Machine-learning estimates, not calculations

When the Cr<sub>i</sub>–Sb<sub>Si</sub> center in diamond cubic Si (space group Fd-3m, #227) is calculated with estimated HSE06 hybrid DFT, the association energy (Sb<sub>Si</sub><sup>+</sup> + Cr<sub>i</sub><sup>0</sup> → (Sb<sub>Si</sub>-Cr<sub>i</sub>)<sup>+</sup>, positive if bound) is 0.08 eV.

When the Na<sub>i</sub>–Si<sub>Y</sub> center in cubic Y<sub>2</sub>O<sub>3</sub> (space group Ia-3, #206) is calculated with ML-HSE06 hybrid DFT, the association energy (Si<sub>Y</sub><sup>2+</sup> + Na<sub>i</sub><sup>+</sup> → (Si<sub>Y</sub>-Na<sub>i</sub>)<sup>3+</sup>, positive if bound) is 0.13 eV.